Output of a DFT surrogate for possibly hypothetical materials (not first-principles results):

Calculations on the La$_{4}$Rh$_{3}$/GaAs(001) contact with ML-r2SCAN with HSE06 band edges (remark: this method failed a lab check) yield a Schottky barrier height for electrons of 0.25 eV.
With ML-r2SCAN with HSE06 band edges, we obtain for the ZrMo$_{2}$/GaN(10-10) contact (remark: this method failed a lab check) a Schottky barrier height for electrons of 0.78 eV.